## NdRhTl2 (space group Cmcm), (010) surface
ML-RPBE results
RPBE ΔE_ads(*H): -0.03 eV

## Ba₃BN₃ (space group P6₃/m, No. 176), (0001) facet
ML-r²SCAN results
H adsorption energy (r2SCAN): -0.56 eV

## Mn4Co5Al (space group C2/m), (510) surface
ML-r²SCAN results
H adsorption energy (r2SCAN): -0.89 eV

## Y₂CrAgC (space group P4/mmm, No. 123), (001) facet
ML-r²SCAN results
OH adsorption energy using the regularized-restored SCAN (r²SCAN) functional: -2.45 eV

## YCoGe (space group Pnma, No. 62), (112) facet
ML-RPBE results
ΔE_OH* (RPBE): -1.47 eV

## Au3Tl (space group P63/m), (21-30) surface
ML-RPBE results
RPBE ΔE_ads(*O): 2.19 eV

## Sb₄Te₅S (space group Cm, No. 8), (010) facet
ML-RPBE results
RPBE ΔE_ads(*H): 0.50 eV

## PtTe (space group R-3m, No. 166), (10-14) facet
ML-BEEF-vdW, on RPBE's structures results
ΔE_ads of O* (DFT, BEEF-vdW): 1.55 eV

## Zr₃Tc₃Ni₃Pt (space group R-3m, No. 166), (10-17) facet
ML-BEEF-vdW, on RPBE's structures results
ΔE_ads of S* (DFT, BEEF-vdW): -3.03 eV

## LiGe₄O₄N₂ (space group P2/m, No. 10), (001) facet
ML-RPBE results
RPBE ΔE_ads(*H): 0.19 eV

## Cu₆TaNbSe₈ (space group F-43m, No. 216), (110) facet
an ML model of the study of adsorption in HSE06+D4 (starting from r2SCAN's structures) results
E_ads of CO (HSE06+D4): -1.25 eV

## Y4Bi2AsP (space group P2/m), (011) surface
ML-RPBE results
ΔE_OH* (RPBE): -1.12 eV

## SrPt3O6 (space group C2/m), (10-1) surface
an ML model of the study of adsorption in HSE06 (starting from r2SCAN's structures) results
CO adsorption energy (HSE06): -1.67 eV

## Mo₅Ru₄ (space group I4/mmm, No. 139), (110) facet
an ML model of the study of adsorption in HSE06+D4 (starting from r2SCAN's structures) results
E_ads of CO (HSE06+D4): -2.39 eV

## AlAsO₄ (space group C2/m, No. 12), (20-1) facet
an ML model of the study of adsorption in HSE06 (starting from r2SCAN's structures) results
OH adsorption energy (HSE06): 2.31 eV

## Fe₅Ga₆ (space group Immm, No. 71), (001) facet
ML-r²SCAN results
Cl adsorption energy (r2SCAN): -1.16 eV

## Al6MoO12 (space group R-3), (11-20) surface
an ML model of the study of adsorption in HSE06+D4 (starting from r2SCAN's structures) results
E_ads(S) from HSE06+D4: 0.37 eV

## TaPd₆Pt (space group I4/mmm, No. 139), (301) facet
an ML model of the study of adsorption in HSE06+D4 (starting from r2SCAN's structures) results
E_ads of OH (HSE06+D4): -0.99 eV

## Sc₂SbS (space group P6₃/mmc, No. 194), (10-10) facet
ML-r²SCAN results
H adsorption energy (r2SCAN): -0.64 eV

## Ta₄Ti₃CoSi₃C (space group R3m, No. 160), (10-14) facet
ML-RPBE results
RPBE ΔE_ads(*S): -3.08 eV

## BaSc2ZnO5 (space group I4/mcm), (112) surface
an ML model of the study of adsorption in HSE06+D4 (starting from r2SCAN's structures) results
E_ads of CO (HSE06+D4): -0.92 eV

## Co₂FeMg (space group Fm-3m, No. 225), (111) facet
ML-r²SCAN results
H₂O adsorption energy using the regularized-restored SCAN (r²SCAN) functional: -0.68 eV

## NiRh₂Se₄ (space group Fd-3m, No. 227), (100) facet
an ML model of the study of adsorption in HSE06 (starting from r2SCAN's structures) results
HSE06 adsorption energy of H: -0.23 eV

## Co₂MgSn (space group Fm-3m, No. 225), (110) facet
ML-RPBE results
RPBE ΔE_ads(*H): -0.81 eV